Approximate values from a learned model.

[ML-r2SCAN+rVV10 with HSE06 band edges] 1L MoS₂ contacted by RhTe₂ (remark: this method failed a lab check): n-type Schottky barrier height = 0.81 eV
[ML-r²SCAN] LaMn₃B₂(101̄1) slab (No. 191): workfunction = 3.08 eV
[ML-r²SCAN] Rb₂TiSi₃O₉ (No. 176) (remark: without LO-TO splitting): highest-frequency Γ mode without LO–TO splitting = 1146 cm-1
[ML-r2SCAN+D3] a-S₄₄Ge₃₀As₁₃Te₁₃ (remark: a learned potential made the glass): formation energy per atom (ΔE_f) = -0.13 eV/atom
[ML-r²SCAN] Ni2Mn3Ga (P-3m1), (11-20) surface: *OOH adsorption energy ΔE from r2SCAN = 2.54 eV
[ML-r2SCAN+rVV10] tetragonal AlInP₂(100) [zincblende (110)] on top of tetragonal CdSnP₂(110) (remark: this method failed a lab check): separation work = 1.98 J/m^2
[ML-r2SCAN+rVV10] amorphous Ti68Sc32 oxide (remark: a learned potential made the glass): formation energy per atom (E_form) = -3.47 eV/atom
[ML-r²SCAN] Ba₃InGa₃ (No. 12): electrical resistivity at 300 K = 134 μΩ cm
[ML-r²SCAN] C₆H₈Cl₂F₃N₃ (No. 63): r2SCAN high-frequency relative permittivity = 2.61
[ML-r2SCAN+rVV10 with HSE06 band edges] tetragonal TiAlN₂(001) [rock salt (100)]/orthorhombic Ca₂Si(011) Schottky contact, lattice match 3 (remark: this method failed a lab check): n-type Schottky barrier height = 0.32 eV
[ML-r²SCAN] Sr₂HgZrS₅ (No. 36): ε_s = 32.7
[ML-r2SCAN+U] Bi₂₈Mo₂O₄₇ (No. 1): electron band mass = 2.16 m0
[ML-r²SCAN] ZrTa₂V₃GeB₅ (No. 111): modulus of rigidity = 187 GPa
[ML-r²SCAN] SrCa₇Ge₁₆O₄₀ (No. 8), at T = 300 K: κ_lat without phonon-isotope scattering = 4.1 W/mK
[ML-HSE] KBiO(SO₄) (No. 2): predicted bandgap = 5.12 eV
[ML-r2SCAN+rVV10] Ti₂Pt₃Ag(110) slab (No. 25): workfunction = 4.62 eV